Machine-learning estimates, not calculations

Formula  Theory  Remark  Work of separation [J/m²]
HoTe(100)/Mg(0001)  estimated r2SCAN+rVV10  -  0.89
Cmcm ScGe2(010) on P63/mmc Mg(10-10)  estimated r2SCAN+rVV10  -  1.87
film of Sb(0001) on TaB(101)  estimated r2SCAN+rVV10  this method has passed no lab check, and failed one on pairs that react  1.55
P63/mcm Sc5Si3(10-10) on Pm-3m TbZn(110)  estimated r2SCAN+rVV10  -  2.37
Pm-3m HoTl(100) on Fm-3m Ar(111)  estimated r2SCAN+rVV10  this method failed a lab check: work of separation  0.19
ThTe(110)/HoHg(110)  estimated r2SCAN+rVV10  -  2.04
NaScO2(0001)/ZnO(0001)A  estimated r2SCAN+rVV10  -  1.52
TiAlN2(001) [rock salt (100)]/Ti5Si3(10-10)  estimated r2SCAN+rVV10  -  3.48